Approximate values from a learned model for known or invented materials (not first-principles results)

V(110) on a wolframite-structured MgWO4(−111) substrate by ML-r2SCAN+rVV10 with HSE06 band edges => electron barrier 0.72 eV
Cu(001) on a K-terminated cubic perovskite-structured KMgF3(001) substrate by ML-r2SCAN+rVV10 with HSE06 band edges => electron barrier 5.56 eV
Rh(001) on a monoclinic tungsten trioxide-structured WO3(001) substrate by ML-r2SCAN+rVV10 with HSE06 band edges => electron barrier 0.27 eV
Pb(111) on MgAl2O4(001) (spinel structure) by ML-r2SCAN+rVV10 with HSE06 band edges => electron barrier 3.11 eV